Machine-learning estimates, not calculations

According to surrogate hybrid DFT (HSE06), a defect pair of a Si atom occupying a N lattice site and a Ti atom occupying an Al lattice site (Si_N–Ti_Al) in 2H-AlN has a pairing energy for (Si_N-Ti_Al)²⁻ from Si_N¹⁻ + Ti_Al¹⁻ (> 0 is attractive) of -0.06 eV.